{"formula": "rhombohedral intermetallic FeCo4Al3", "sg": "R3m, No. 160", "xc": "ML-r2SCAN meta-GGA", "reflectivity for light of wavelength 550 nm [%]": 53.3}
{"formula": "Ca2Pt4AuP3", "sg": "P-4m2", "xc": "ML-r2SCAN meta-GGA", "Im ε_inter at ħω = 3 eV": 10.0}